# ML estimates for known or invented materials

We ran ML-r2SCAN with HSE06's shift on amorphous Ti37Co31Hf23Al9 oxide (remark: a learned potential made the glass; this method failed a lab check) and found that its estimated optical gap E_opt from Tauc extrapolation is 4.11 eV.

We ran ML-r2SCAN with HSE06's shift on a-In2O3-ZnO-WO3 (24.8 mol% ZnO and 20.2 mol% WO3, balance In2O3) (remark: a learned potential made the glass; this method failed a lab check) and found that its estimated optical gap E_opt from Tauc extrapolation is 2.87 eV.

When Sb(0001) on a LaYN2(100) [Pmc2_1] [wurtzite (11-20)] substrate is calculated with ML-r2SCAN+rVV10 with HSE06 band edges (remark: this method failed a lab check), the n-type SBH is 0.71 eV.

When P42/mnm TiO2(110) on Ia-3 Ho2O3(110) is calculated with ML-r2SCAN+rVV10 (remark: this method failed a lab check), the work of separation (WoS) is 1.50 J m⁻².

We ran ML-HSE06 on AgBe2InS4 (I-42m) and found that its estimated E_gap is 2.94 eV.

We ran ML-HSE06 on Li6Zr3Sc2F24 (C2) and found that its high-frequency dielectric constant ε_∞ is 2.17.

When the V_O defect in LAMOX (La2Mo2O9) (P1) (growth conditions giving the lowest defect formation energy) is calculated with ML-r2SCAN with HSE06 band edges (remark: further charges may be stable), the defect formation enthalpy with the Fermi energy at midgap is -0.96 eV.

When a V(110) coating on SiO2(100) (rutile structure) is calculated with ML-r2SCAN+rVV10 (remark: this method failed a lab check), the interfacial cleavage energy is 1.43 J m⁻².

We ran ML-r2SCAN on Ag2HfO3 (C2/m) and found that its estimated E_gap is 1.50 eV.

When Bi in Cu at 400 K is calculated with ML-r2SCAN, the grain-boundary segregation free energy ΔG_seg is -1.05 eV.

When InAgAuF7 (P2_1) is calculated with ML-HSE06, the estimated E_gap is 2.37 eV.

We ran ML-r2SCAN+rVV10 on Sn3Ge3Se4S2 (P2_1) and found that its modulus of rigidity (G) is 18.6 GPa.